compound, space group, functional, remark, highest zone-center phonon frequency [cm⁻¹]
orthorhombic Ge3Ru3S12Si2Sn4, Pna21, ML-r2SCAN+rVV10, without LO-TO splitting, 530
monoclinic Cl6CuPt, C2/m, ML-r2SCAN+rVV10, without LO-TO splitting, 352
orthorhombic Br2O2Sn3, Cmcm, ML-HSEsol, without LO-TO splitting, 574
orthorhombic CrPt2, Immm, ML-r²SCAN, without LO-TO splitting, 219
Ca3TiO5, P4/ncc, ML-r²SCAN, without LO-TO splitting, 844
AlVO3, P21/m, ML-r2SCANh, without LO-TO splitting, 859
PtMo3Se4S4, P21/m, ML-r2SCAN+rVV10, without LO-TO splitting, 438
SrBi2O4, C2/c, ML-r²SCAN, without LO-TO splitting, 629
monoclinic La2MgS7Y2, Cm, ML-r²SCAN, without LO-TO splitting, 350
tetragonal AlBS4Zn, I-4, ML-r²SCAN, without LO-TO splitting, 627
monoclinic Ba3NpO9U2, C2/m, ML-r2SCAN+U, without LO-TO splitting, 675
orthorhombic GeRaS6Zr, Pnma, ML-r²SCAN, without LO-TO splitting, 487
monoclinic FS4Ti3, P21/c, ML-r2SCAN+rVV10, without LO-TO splitting, 451
Mn7CrO16, P-3m1, ML-r2SCAN+U, without LO-TO splitting, 681
monoclinic AlMg2Pd2, C2/c, ML-r²SCAN, without LO-TO splitting, 350
monoclinic CaCrInS4, P21/c, ML-r²SCAN, without LO-TO splitting, 363